# Output of a DFT surrogate for known or invented materials (not first-principles results)

Task: estimate the ML-r2SCAN meta-GGA result for LaPdBi2 in P-6m2.
Answer: intensity reflection coefficient at 450 nm 47.4 %

Q: What does ML-r2SCAN+rVV10 give for CsY2CuSe4 in P2/c?
A: The cell volume per atom is 27.4 Å³ per atom.

Q: What does ML-r2SCAN shifted to the HSE06 gap give for SrGe4O9 in C2?
A: The index of refraction at 589 nm is 1.79.

Task: estimate the ML-r2SCAN meta-GGA result for Ge2(SO4)(SeO3)2 in C2/c.
Answer: F_vib(200 K) 71.1 meV/atom

Q: What does ML-r2SCAN meta-GGA give for Y6GeC2S3 in C2/m?
A: The electrical resistivity times electron mean free path (ρ·λ) for transport along the best axis is 64.0 ×10⁻¹⁶ Ω m².

Q: What does ML-r2SCAN meta-GGA give for SrAgAu2Ga in I-4m2?
A: The DOS(E_F) is 0.366 per eV per atom.

Q: What does ML-r2SCAN+rVV10 give for a film of monoclinic Zn2V2O7 (021) on cubic CdS (110), lattice match 2?
A: The interface dipole potential is 0.28 eV.

Q: What does ML-r2SCAN meta-GGA give for KInNi8GeAu3 in R-3m?
A: The elastic constant C11 is 194 GPa.